yeah Mg2Ir4Pd2Si has an ML-estimated indentation hardness of 4.92 GPa